Estimates, from a fitted model

For each compound: ML-estimated incompressibility [GPa]; ML-estimated Debye temperature [K]
DyV2: 83, 199
RbHg3Se2Br2Cl: 18.1, 114
Ru$_{2}$As: 219, 330
Cs$_{0.06}$YTi$_{0.94}$O$_{3}$ (Pnma, No. 62): 159, 521
Na3Li3Ga2F12: 48.5, 427
In3Ga: 44.1, 131
Nb$_{2}$Hf: 140, 185
NaCaV$_{0.18}$Ge$_{1.82}$O$_{6}$: 81, 447
Pt$_{5}$Ni$_{3}$: 243, 303
CaHI$_{0.2}$Br$_{0.8}$: 22.7, 252
YCl$_{3}$O$_{9}$: 29.7, 281
Cr$_{2}$FeMn$_{3}$O$_{10}$Zn$_{3}$: 167, 496
SrSe$_{2}$: 47.0, 232
Cr$_{3}$Al$_{2}$C: 163, 456
Ag2CaO2: 90, 260
AgCaPO$_{4}$: 86, 404
HgSr$_{2}$As$_{2}$: 47.5, 213
FeCuNi: 150, 383
Nb$_{0.2}$Hf$_{0.8}$C$_{0.964}$: 250, 573
Mo$_{3}$Al$_{2}$O: 216, 406
Na3Cr6GaSe13: 54, 226
Ba$_{2}$SrTl$_{2}$Cu$_{2}$O$_{8}$: 108, 321
Mg$_{0.51}$Fe$_{0.49}$O: 154, 626
Cr$_{0.3}$Mn$_{0.7}$Si$_{2}$: 162, 740
GdNa$_{3}$S$_{3}$O$_{12}$: 51, 388
MnBaSb$_{2}$Te$_{7}$: 32.0, 157
ErP$_{0.97}$As$_{0.03}$: 98, 345
Sm$_{2}$Ge$_{2}$O$_{7}$: 139, 439
Zn0.69Fe0.31S: 67, 318
Ca$_{2}$Sr$_{2}$P$_{2}$O: 61, 362
NiIn$_{5}$La (P4/mmm, No. 123): 68, 237
CeP1.8315Sb0.0185: 80, 325